Values estimated by a neural network for possibly hypothetical materials (not simulated directly):

We ran ML-r2SCAN+rVV10 on rhombohedral Ba8Mn7Al3Cu2 (R3m) and found that its fractional change in magnetic moment per fractional change in volume is 0.27.

We ran ML-r2SCAN on orthorhombic Hf9Zr3FeCo12Pd3 (Pmmm) and found that its fractional change in magnetic moment per fractional change in volume is 1.55.

When tetragonal NiRh4CuIn2 (P4/mmm) is calculated with ML-r2SCAN, the fractional change in magnetic moment per fractional change in volume is 0.64.

We ran ML-r2SCAN+U on NaFePaO4 (Pbcm) and found that its fractional change in magnetic moment per fractional change in volume is 0.05.

When RhCoAu2 (P4/mmm) is calculated with ML-r2SCAN, the fractional change in magnetic moment per fractional change in volume is 0.38.

We ran ML-r2SCAN on triclinic MnNb2Co3Mo3Rh3 (P-1) and found that its fractional change in magnetic moment per fractional change in volume is 1.60.

When MgV2Ga9 (P4/mmm) is calculated with ML-r2SCAN, the fractional change in magnetic moment per fractional change in volume is 3.45.

We ran ML-r2SCAN on hexagonal GaV4N2F (P-6m2) and found that its fractional change in magnetic moment per fractional change in volume is 3.22.

When tetragonal V4Cr3Cu (P4/mmm) is calculated with ML-r2SCAN, the fractional change in magnetic moment per fractional change in volume is 4.17.

When trigonal Pa9Cr3NiGe6B21 (P3m1) is calculated with ML-r2SCAN, the fractional change in magnetic moment per fractional change in volume is 2.85.

We ran ML-r2SCAN on orthorhombic Sc3Mn4Al5Sn5 (Pmmm) and found that its fractional change in magnetic moment per fractional change in volume is 1.10.

When hexagonal Ti6MnBi2 (P-62m) is calculated with ML-r2SCAN, the fractional change in magnetic moment per fractional change in volume is 3.92.